ML estimates for known or invented materials:

an ML model of the study of a defect (r²SCAN+rVV10, against HSE06's band edges) run on SnHfSrS5 (P21/m), hydrogen interstitial (remark: further charges may be stable) finished: defect formation energy E_f (EF at midgap, most favorable chemical potentials) = 0.5 eV
ML-r²SCAN run on SrRbB3S6 (Cc) (remark: without LO-TO splitting) finished: maximum zone-center phonon frequency (no LO-TO splitting) = 989 cm⁻¹
ML-r²SCAN run on La4N2S (C2/m), (11-3) surface finished: specific surface energy = 0.6 J/m2
ML-r²SCAN+rVV10 run on melt-quenched amorphous indium-arsenic-tellurium (11 at.% In, 19 at.% As and 70 at.% Te) (remark: a learned potential made the glass) finished: energy of formation from the elements = 0.0 eV/atom
ML-r²SCAN+rVV10 with HSE06 band edges run on Ca2SrS3 (P-3m1), strontium vacancy, defect formation energy minimized over growth conditions (remark: further charges may be stable) finished: formation energy with the Fermi level at midgap = 1.0 eV
ML-r²SCAN run on PtCoO2 on diamond(001) finished: interfacial energy γ = 2.4 J/m2
ML-r²SCAN run on Mg35Se (Cm), (12-1) surface finished: O adsorption energy (r2SCAN) = -2.3 eV
ML-r²SCAN+rVV10 run on Pm-3n trivanadium silicide (110)/Amm2 barium titanate (010) junction (remark: this method failed a lab check) finished: work per unit area to separate the interface into two free surfaces = 2.4 J/m2